Surrogate-model predictions

Task: estimate the ML-HSE06 result for the Cd-on-Si substitution directly beside one Cl atom in an interstitial position in sinoite (Si2N2O).
Answer: pair binding energy (Cd_Si(-2) + Cl_i(+1) → Cd_Si–Cl_i(-1)) 2.58 eV

Task: estimate the estimated HSE06 result for Fe occupying one In site with Lu substituting for Zn as its nearest neighbour in InGaZnO4 [P2/m] (an ordered alloy).
Answer: defect-pair binding energy for Fe_In(+1) + Lu_Zn(+1) → Fe_In–Lu_Zn(+2) -0.12 eV

Q: What does ML-predicted HSE06 give for the 1NN complex of the Ga_Si substitutional defect with the N_Si substitutional defect in 4H-SiC (remark: shallow levels aren't counted)?
A: The energy of the 0/-1 transition above the valence band top is 2.49 eV.

Task: estimate the ML-predicted HSE06 result for Ta at a site normally held by Ga and Li at a site normally held by Ga on neighbouring sites in zinc-blende GaAs [F-43m].
Answer: binding energy (positive if they attract) (between neutral defects) 2.43 eV

Q: What does estimated HSE06 give for the Cu_i defect and Ge substituting for Zr side by side in monoclinic ZrO2 (remark: shallow levels aren't counted)?
A: The ε(-1/-3) referenced to the valence band edge is 5 eV.

Task: estimate the ML-estimated HSE06 result for a complex of a V_C vacancy and a K_i interstitial in C [Fd-3m] (remark: shallow levels aren't counted).
Answer: position of the 0/-1 level above the VBM 2.46 eV

Task: estimate the ML-estimated r2SCAN result for interstitially diffusing Y in charge state +3 in La2O3 (hexagonal).
Answer: migration barrier 1.6 eV

Q: What does estimated HSE06 give for an extra, interstitial As atom beside Sn replacing a Ga atom in CuAu-I ordered InGaAs2 [P-4m2] (an ordered alloy) (remark: shallow levels aren't counted)?
A: The location of ε(+1/0) above the valence band edge is 0.53 eV.

Q: What does surrogate HSE06 give for a Na atom at an interstitial site beside Sc on the Y site in bixbyite Y2O3?
A: The Fermi-level-dependent binding energy at the conduction band's bottom is 0.33 eV.

Task: estimate the ML-estimated r2SCAN result for the +4 state of Si atom at an interstitial site in WS2 [P63/mmc] (bulk 2H).
Answer: activation energy for migration 1.48 eV

Task: estimate the estimated HSE06 result for one As atom in place of a host N atom and one F atom in an interstitial position on neighbouring sites in hexagonal GaN.
Answer: charge-conserving binding energy for As_N(0) + F_i(-1) → As_N–F_i(-1) 0.16 eV

Q: What does ML-HSE06 give for As on O's site next to La on Hf's site in Hf0.5Zr0.5O2 in hafnia's polar orthorhombic form, with Hf and Zr in alternate (001) planes?
A: The complex binding energy with E_F at the conduction band's bottom is -0.08 eV.

Task: estimate the ML-r2SCAN result for the -1 state of interstitially diffusing Au in GaP [F-43m] (zinc-blende).
Answer: kinetic barrier to long-range diffusion 0.64 eV

Task: estimate the surrogate HSE06 result for a H_i interstitial beside a P_O substitution in monoclinic HfO2.
Answer: pair binding energy for a Fermi level at the conduction band's bottom 0.13 eV

Task: estimate the ML-predicted r2SCAN result for interstitial Y carrying total charge +3 in bixbyite Sc2O3.
Answer: rate-limiting migration barrier 2.11 eV

Task: estimate the estimated HSE06 result for the Be_Si-Zn_Si pair in beta-Si3N4 [P63/m].
Answer: complex binding energy, Be_Si(-1) + Zn_Si(0) → Be_Si–Zn_Si(-1) 0.74 eV

Q: What does ML-HSE06 give for the nearest-neighbour pair of a single W atom replacing Hf and substitutional O on the Si site in HfSiO4 [I41/amd] (remark: shallow levels aren't counted)?
A: The transition level above valence band (+4/+3) is 0.26 eV.

Q: What does ML-HSE06 give for the Be_Al-C_Al complex in alpha-Al2O3 [R-3c] (remark: shallow levels aren't counted)?
A: The transition level above valence band (+2/+1) is 0.84 eV.

Task: estimate the surrogate HSE06 result for interstitial F next to interstitial N in cubic BAs [F-43m].
Answer: binding energy (positive if they attract) (F_i(+1) + N_i(0) → F_i–N_i(+1)) 1.18 eV

Task: estimate the ML-HSE06 result for Zn at a site normally held by Ge immediately neighbouring the C_Ge substitutional defect in α-Ge.
Answer: binding energy (Fermi level at mid-gap) 0.4 eV

Q: What does estimated r2SCAN give for the Cr interstitial [+1] in ZnTe (zinc-blende)?
A: The energy barrier for diffusion (excluding formation) is 0.35 eV.

Task: estimate the ML-predicted HSE06 result for Cr in interstitial configuration carrying total charge +1 in Cu2O (cuprite).
Answer: activation energy for migration 0.46 eV

Q: What does ML-predicted HSE06 give for substitutional Ge on the Al site and the K interstitial side by side in wurtzite AlN [P63mc] (remark: shallow levels aren't counted)?
A: The charge transition level (+2/0) below the conduction band minimum is 1.67 eV.

Task: estimate the surrogate HSE06 result for the 1NN complex of Zr at a site normally held by Sr with S on the O sublattice in tetragonal SrTiO3.
Answer: binding energy of the +1 complex 0.2 eV

Task: estimate the ML-estimated r2SCAN result for the F_O–V_O complex, q = +3 in TiO2 (rutile).
Answer: long-range migration barrier 1.04 eV

Task: estimate the surrogate HSE06 result for the Sn_In-O_i pair in ZB InP.
Answer: pair binding energy for a Fermi level at mid-gap 0.09 eV

Q: What does surrogate r2SCAN give for migration of interstitial scandium in CdTe [F-43m] (zinc-blende, charge +3)?
A: The migration barrier is 0.9 eV.

Task: estimate the ML-HSE06 result for interstitial C directly beside one F atom in place of a host O atom in β-Ga2O3 [C2/m] (remark: shallow levels aren't counted).
Answer: position of the +2/+1 level above the VBM 2.69 eV

Task: estimate the ML-HSE06 result for interstitial C next to interstitial H in zinc-blende SiGe (an ordered alloy) (remark: shallow levels aren't counted).
Answer: position of the 0/-1 level above the VBM 0.55 eV

Q: What does estimated HSE06 give for the Cu_Ge-H_i pair in quartz-type GeO2?
A: The reaction energy gain for Cu_Ge(0) + H_i(+1) → Cu_Ge–H_i(+1) is 1.09 eV.

Task: estimate the estimated HSE06 result for a nearest-neighbor pair of substitutional germanium on the magnesium sublattice and substitutional barium on the magnesium sublattice in rock-salt MgO (remark: shallow levels aren't counted).
Answer: transition level below conduction band (0/-2) 0.56 eV

Task: estimate the ML-r2SCAN result for substitutional Se on the N sublattice diffusing with a N vacancy in the +2 charge state in cubic BN.
Answer: migration barrier 7.11 eV